Machine-learning estimates for possibly hypothetical materials (not first-principles results).

Within ML-r2SCAN+rVV10, cubic Si(111) with a rhombohedral InBO₃(10-14) overlayer (remark: this method failed a lab check) is found to have an interface separation energy of 1.9 J m-2.
hexagonal Li₃As(0001) with a triclinic In₄Sn₃O₁₂(001) overlayer was studied in ML-r2SCAN+rVV10 (remark: this method failed a lab check), where its interface separation energy equals 1.8 J m-2.
Within ML-r2SCAN+rVV10, P-4m2 AlInP2(100) [zincblende (110)] on R-3 Pd20Te7(01-12) (remark: this method failed a lab check) is found to have an interface separation energy of 1.8 J m-2.
rhombohedral MgAl₂Se₄(0001) with a cubic ErMg(110) overlayer was studied in ML-r2SCAN+rVV10 (remark: this method failed a lab check), where its interface separation energy equals 0.6 J m-2.
cubic CaO(100) with a rhombohedral Ba₃As₂O₈(01-12) overlayer was studied in ML-r2SCAN+rVV10 (remark: this method failed a lab check), where its interface separation energy equals 0.6 J m-2.
I4/mmm Sr2ZnN2(001) on Pna21 CdP2(100) was studied in ML-r2SCAN+rVV10 (remark: this method failed a lab check), where its interface separation energy equals 0.9 J m-2.
cubic MgO(100) with an orthorhombic Zr₃AlN(001) overlayer was studied in ML-r2SCAN+rVV10 (remark: this method failed a lab check), where its interface separation energy equals 1.0 J m-2.
tetragonal ZrO₂(001) with an orthorhombic KAuO₂(010) overlayer was studied in ML-r2SCAN+rVV10 (remark: this method failed a lab check), where its interface separation energy equals 0.2 J m-2.
C2/m CuAl(11-2) on P42/mnm RuO2(100) was studied in ML-r2SCAN+rVV10 (remark: this method failed a lab check), where its interface separation energy equals 3.3 J m-2.
tetragonal CuGaSe₂(110) with a tetragonal ZnGeP₂(101) overlayer was studied in ML-r2SCAN+rVV10 (remark: this method failed a lab check), where its interface separation energy equals 0.9 J m-2.
tetragonal Sr₄As₂O(101) with a cubic GaAs(110) overlayer was studied in ML-r2SCAN+rVV10 (remark: this method failed a lab check), where its interface separation energy equals 0.8 J m-2.
Within ML-r2SCAN+rVV10, I4/mmm TiH2(101) on I-42d CuBSe2(103) (remark: this method failed a lab check) is found to have an interface separation energy of 1.1 J m-2.
Within ML-r2SCAN+rVV10, Pnnm FeP2(101) on P-62m SrAs(10-10), fit 2 (remark: this method failed a lab check) is found to have an interface separation energy of 1.7 J m-2.
rhombohedral LaAlO₃(11-20) with a tetragonal BaTe₃(101) overlayer was studied in ML-r2SCAN+rVV10 (remark: this method failed a lab check), where its interface separation energy equals 0.7 J m-2.
Within ML-r2SCAN+rVV10, trigonal BaSb₂O₆(11-20) with a rhombohedral KYS₂(0001) overlayer (remark: this method failed a lab check) is found to have an interface separation energy of 0.5 J m-2.
Pnma SnS(100) on Cmcm MgTi2O5(001) was studied in ML-r2SCAN+rVV10 (remark: this method failed a lab check), where its interface separation energy equals 0.5 J m-2.
hexagonal WSe₂(0001) with a hexagonal YSi₂(10-10) overlayer, fit 2 was studied in ML-r2SCAN+rVV10 (remark: this method failed a lab check), where its interface separation energy equals 0.4 J m-2.
hexagonal Sc₅Si₃(10-10) with a tetragonal SrGa₄(112) overlayer was studied in ML-r2SCAN+rVV10 (remark: this method failed a lab check), where its interface separation energy equals 2.2 J m-2.
Within ML-r2SCAN+rVV10, P6222 NbGe2(0001) on P4/nmm BiOCl(001) (remark: this method failed a lab check) is found to have an interface separation energy of 0.5 J m-2.
hexagonal MoS₂(0001) with a cubic PrMg₂(111) overlayer was studied in ML-r2SCAN+rVV10 (remark: this method failed a lab check), where its interface separation energy equals 1.2 J m-2.
P4/mbm Hf3Si2(100) on Fm-3m PrH2(111) was studied in ML-r2SCAN+rVV10 (remark: this method failed a lab check), where its interface separation energy equals 2.0 J m-2.
R-3m RbSmO2(0001) on P3221 SiO2(10-10) was studied in ML-r2SCAN+rVV10 (remark: this method failed a lab check), where its interface separation energy equals 0.5 J m-2.
Within ML-r2SCAN+rVV10, cubic Cu(100) with a cubic Cu₁₅Si₄(110) overlayer (remark: this method failed a lab check) is found to have an interface separation energy of 3.3 J m-2.
orthorhombic SnS(100) with a rhombohedral Sr₃P₂O₈(0001) overlayer was studied in ML-r2SCAN+rVV10 (remark: this method failed a lab check), where its interface separation energy equals 0.4 J m-2.
cubic Cu(111) with an orthorhombic ScGe(111) overlayer, fit 3 was studied in ML-r2SCAN+rVV10 (remark: this method failed a lab check), where its interface separation energy equals 2.6 J m-2.
Within ML-r2SCAN+rVV10, TiO₂(100) (P4₂/mnm) with a cubic PbSe(111) overlayer, fit 3 (remark: this method failed a lab check) is found to have an interface separation energy of 0.3 J m-2.
hexagonal CrSi₂(10-10) with an orthorhombic KO(110) overlayer was studied in ML-r2SCAN+rVV10 (remark: this method failed a lab check), where its interface separation energy equals 1.9 J m-2.
rhombohedral Al₂O₃(01-12) with an orthorhombic Ca₃Ti₂O₇(100) overlayer was studied in ML-r2SCAN+rVV10 (remark: this method failed a lab check), where its interface separation energy equals 2.1 J m-2.
Within ML-r2SCAN+rVV10, cubic TiC(100) with an orthorhombic CaCl₂(010) overlayer, fit 2 (remark: this method failed a lab check) is found to have an interface separation energy of 0.4 J m-2.
P42/mnm Ti2N(110) on Fm-3m YB12(111) was studied in ML-r2SCAN+rVV10 (remark: this method failed a lab check), where its interface separation energy equals 5.7 J m-2.
Within ML-r2SCAN+rVV10, cubic Cs₂PtCl₆(110) with an orthorhombic PtSi(100) overlayer (remark: this method failed a lab check) is found to have an interface separation energy of 0.6 J m-2.
rhombohedral LaAlO₃(10-14) with a tetragonal HfGeO₄(103) overlayer was studied in ML-r2SCAN+rVV10 (remark: this method failed a lab check), where its interface separation energy equals 2.7 J m-2.